Machine-learning estimates, not calculations

At the ML-estimated r2SCAN+rVV10 level, the monoclinic PbTi3O7(001)/trigonal SrSb2O6(10-11) interface shows a work of separation W_sep of 0.92 J/m^2. According to ML-estimated r2SCAN+rVV10, P-3m1 TiTe2(0001) on P-31m Li2ZrF6(10-10) (remark: this method failed a lab check: work of separation) has a work of separation W_sep of 0.17 J/m^2. According to ML-estimated r2SCAN+rVV10, the cubic LaRu2(110)/tetragonal NbTe4(110) interface has a work of separation W_sep of 2.34 J/m^2. At the ML-estimated r2SCAN+rVV10 level, the H-phase Ti2AlN(0001)/cubic YZn(100) interface shows a work of separation W_sep of 3.7 J/m^2.